Estimates, from a fitted model

OK so CrAgTe2 has an ML-estimated transverse sound velocity of 1.59 km/s.